A fitted model's guesses (not calculations)

Crystal & Space group & Theory & Remark & Highest Γ-point phonon frequency [cm⁻¹] \\
\hline
Mg7In4RuS14 & P-3m1 & ML-r2SCAN+rVV10 & without LO-TO splitting & 405 \\
HgGa$_{2}$Te$_{2}$ & R$\bar{3}$m & ML-r2SCAN & without LO-TO splitting & 259 \\
MgBe$_{3}$O$_{4}$ & P2$_{1}$ & ML-r2SCANh & without LO-TO splitting & 917 \\
Nd$_{6}$O$_{7}$Se$_{2}$ & P$\bar{3}$m1 & ML-r2SCAN & without LO-TO splitting & 545 \\
MnGe & P4/mmm & ML-r2SCAN & without LO-TO splitting & 231 \\
In$_{3}$MnO$_{6}$ & R$\bar{3}$ & ML-r2SCAN+U & without LO-TO splitting & 633 \\
Ca$_{2}$Mg$_{7}$NiTe$_{9}$ & R3m & ML-r2SCAN+rVV10 & without LO-TO splitting & 305 \\
Tl$_{2}$NiAs$_{4}$Se$_{8}$ & P$\bar{1}$ & ML-r2SCAN+rVV10 & without LO-TO splitting & 296 \\
C$_{11}$H$_{8}$Br$_{2}$N$_{4}$ & Cc & ML-r2SCAN & without LO-TO splitting & 3196 \\
GeSbSe & P2221 & ML-r2SCAN+rVV10 & without LO-TO splitting & 277 \\
FeCu$_{2}$O$_{2}$(PO$_{4}$) & Pnma & ML-r2SCAN & without LO-TO splitting & 1081 \\
K2Gd4MgHf2O12 & C2/c & ML-r2SCAN & without LO-TO splitting & 710 \\
MgCuGe & R3m & ML-r2SCAN & without LO-TO splitting & 271 \\
YZrAsS & P4/nmm & ML-r2SCAN & without LO-TO splitting & 288 \\
RbNiF3 & Pm-3m & ML-r2SCAN+U & without LO-TO splitting & 398 \\
Ba$_{4}$Si$_{3}$O$_{10}$ & I4/mmm & ML-r2SCAN & without LO-TO splitting & 806 \\
LuY$_{2}$PtC & I$\bar{4}$2m & ML-r2SCAN & without LO-TO splitting & 462 \\
FeCo7Cu4Pd8Pt28 & P4/mmm & ML-r2SCAN & without LO-TO splitting & 251 \\
NaAl$_{3}$Tl$_{2}$Ge$_{6}$O$_{18}$ & P1 & ML-r2SCANh & without LO-TO splitting & 990 \\
K2FeO4·H2O & P21 & ML-r2SCAN & without LO-TO splitting & 3482 \\
Sr$_{3}$SnTeS$_{4}$ & Cmcm & ML-r2SCAN+rVV10 & without LO-TO splitting & 388 \\
Cs$_{2}$InSb$_{2}$ & Pnma & ML-r2SCAN & without LO-TO splitting & 207 \\
Zn$_{2}$Ge$_{2}$AsSb$_{3}$ & C2 & ML-r2SCAN & without LO-TO splitting & 249 \\
O′3-type Na$_{3}$Co$_{2}$SbO$_{6}$ & - & ML-r2SCAN+U & without LO-TO splitting & 595 \\
TlGdS2 & R-3m & ML-r2SCAN+rVV10 & without LO-TO splitting & 262 \\
AlSb & P6$_{3}$mc & ML-r2SCAN & without LO-TO splitting & 330 \\
K$_{2}$CuSb & Cmcm & ML-HSEsol & without LO-TO splitting & 243 \\
LuAlAs$_{2}$ & P3$_{1}$ & ML-r2SCAN+rVV10 & without LO-TO splitting & 358 \\
Sr$_{3}$Hf$_{3}$InGa$_{2}$ & R$\bar{3}$c & ML-r2SCAN & without LO-TO splitting & 189 \\
BiMnO(VO$_{4}$) & R$\bar{3}$ & ML-r2SCAN+U & without LO-TO splitting & 889 \\
CrSb$_{2}$ & Pa$\bar{3}$ & ML-r2SCAN & without LO-TO splitting & 228 \\
Ag4ThTe4 & I-42m & ML-r2SCAN+rVV10 & without LO-TO splitting & 157 \\